Crystal & Space group & System & Functional & Remark & Result \\
\hline
As$_{34}$Sb$_{23}$Te$_{29}$S$_{14}$ glass (at.%) & - & - & ML-r²SCAN with HSE06's shift & a learned potential made the glass; this method failed a lab check & estimated Tauc gap 0.74 eV \\
Ni in Ti at 500 K & - & - & ML-r²SCAN & - & free energy of segregation to grain boundaries -0.63 eV \\
rhombohedral CaMo$_{6}$Se$_{8}$(10$\bar{1}$1) slab & R$\bar{3}$ & - & ML-r²SCAN & - & adsorption energy of H by r2SCAN 0.20 eV \\
orthorhombic V$_{2}$O & C222$_{1}$ & - & ML-r²SCAN+D4 & - & estimated band gap 0.00 eV \\
hexagonal Rb$_{6}$Si$_{10}$O$_{23}$(10$\bar{1}$0) slab & P$\bar{6}$2m & - & ML-r²SCAN & - & surface energy 1.17 J/m² \\
Er2Ir3Ga5 & Ibam & neutral Ga vacancy, Ga-rich & ML-r²SCAN & - & formation energy 1.89 eV \\
monoclinic NaHfSnF$_{9}$ & C2/m & sodium vacancy diffusion, ion charge: 1, path: the easiest & ML-r²SCAN on a learned potential's paths & - & migration barrier 1.02 eV \\
SiO$_{2}$–P$_{2}$O$_{5}$–HfO$_{2}$ glass (73.5 mol% SiO$_{2}$, 20.5 mol% P$_{2}$O$_{5}$, 6 mol% HfO$_{2}$) & - & - & ML-r²SCAN with HSE06's shift & a learned potential made the glass; this method failed a lab check & estimated Tauc gap 6.96 eV \\
Sn & I41/amd & dilute Y solute & ML-r²SCAN & - & heat of solution from its element -1.18 eV \\
orthorhombic YTa$_{3}$Al & Cmmm & - & ML-r²SCAN & - & mean linear thermal expansion at 300 K 7.2 ppm/K \\
LiFe(SO4)F & P-1 & - & ML-r²SCAN+U and HSE06 & - & static dielectric constant 6.8 \\
trigonal Ba$_{4}$Os$_{2}$O$_{9}$(0001) slab & P321 & - & ML-r²SCAN & - & surface energy 0.65 J/m² \\